Please note that all values here are machine-learned estimates of the indicated method's results, not actual calculations or measurements. Some random noise has been added.

We consider rutile SnO2 containing the N-on-O substitution and a single Ag interstitial as nearest neighbours, for which the ML-HSE06 association energy (energy released on pairing, with all species neutral) is about 2.7 eV.
What does ML-HSE06 give for the neutral-pair binding energy (positive when the pair is more stable than its separate neutral parts) of the nearest-neighbour pair of a single Ag atom replacing Ti and Au at an interstitial site in TiO2 (I41/amd)? 2.12 eV.
ML-HSE06 | a single Sc interstitial paired with a single Zn interstitial at nearest-neighbour distance in zinc-blende GaP | pair stabilization energy (energy saved by combining two neutral defects into a neutral complex) | 0.7 eV
The ML-HSE06 functional places the binding energy (cost of moving the two defects far apart, all species neutral) for a complex of one Sc atom in an interstitial position and the Se_O substitutional defect at nearest-neighbour separation in MgO at 1.19 eV.
The predicted neutral-pair binding energy for Bi occupying one Hf site directly beside N occupying one O site in HfZrO4, using ML-HSE06, is 3.3 eV.
If you need the binding energy (energy released when two neutral defects form a neutral pair) for a pair of adjacent defects in In2O3 comprising substitutional La on the In site and substitutional H on the O site, ML-HSE06 gives 0.0 eV.
At the ML-HSE06 level, the binding energy (separated minus paired, all defects neutral) for a complex of the Ag_i defect and an empty O lattice site at nearest-neighbour separation in rock-salt MgO is 5.44 eV.
For substitutional Cu on the Mo site immediately neighbouring substitutional Sn on the Mo site in monolayer MoSe2, we find the ML-HSE06 pair binding strength (energy by which the neutral pair lies below its separate neutral constituents) to be 1.3 eV.
